Machine-learning estimates, not calculations

P63/mmc ScTe(10-10) on Im-3m Fe(111)
functional: ML-r2SCAN+rVV10
work of separation: 2.06 J/m²

Pnma Pt3Ge2(001) on Pmn21 Cu2MgSiS4(010)
functional: ML-r2SCAN+rVV10
remark: this method failed a lab check: work of separation
work of separation: 0.56 J/m²

Pnma Pt2Ge3(201) on I4/mmm Sr4As2O(001)
functional: ML-r2SCAN+rVV10
remark: this method failed a lab check: work of separation
work of separation: 1.26 J/m²

film of TiN (100) (Fm-3m) on MoB2 (01-12) (R-3m)
functional: ML-r2SCAN+rVV10
work of separation: 2.75 J/m²

Fm-3m DyH2(110) on Fm-3m PtIn2(110)
functional: ML-r2SCAN+rVV10
work of separation: 1.63 J/m²

film of BiTi8O7 (010) (Cmmm) on AgScSe2 (10-12) (P-3m1)
functional: ML-r2SCAN+rVV10
remark: this method failed a lab check: work of separation
work of separation: 1.1 J/m²

film of Sr (0001) (P63/mmc) on YNbO4 (010) (C2/c)
functional: ML-r2SCAN+rVV10
remark: this method failed a lab check: work of separation
work of separation: 0.85 J/m²

film of Fe2B (101) (I4/mcm) on NbN (10-12) (P-6m2)
functional: ML-r2SCAN+rVV10
work of separation: 3.69 J/m²

Pm-3m YAg(110) on I4/mmm Ba2ZrS4(001)
functional: ML-r2SCAN+rVV10
remark: this method failed a lab check: work of separation
work of separation: 1.22 J/m²

Im-3m Cr(100) on F-43m ZnSe(110)
functional: ML-r2SCAN+rVV10
remark: this method failed a lab check: work of separation
work of separation: 1.36 J/m²

film of Mo2N (101) (I41/amd) on Ga (001) (Cmce)
functional: ML-r2SCAN+rVV10
work of separation: 3.83 J/m²

Pnma SrRuO3(100) on Fm-3m Ag(111)
functional: ML-r2SCAN+rVV10
work of separation: 1.39 J/m²

film of Pd13Te3 (111) (Fd-3m) on PtIn2 (111) (Fm-3m)
functional: ML-r2SCAN+rVV10
work of separation: 2.94 J/m²

film of NbN (10-11) (P-6m2) on SrTiO3 (100) (Pm-3m)
functional: ML-r2SCAN+rVV10
remark: this method failed a lab check: work of separation
work of separation: 3.17 J/m²

Im-3m Cs(100) on Pm-3m YAg(111)
functional: ML-r2SCAN+rVV10
work of separation: 0.82 J/m²

film of Nb4AlC3 (0001) (P63/mmc) on TaTe2 (20-1) (C2/m)
functional: ML-r2SCAN+rVV10
work of separation: 1.85 J/m²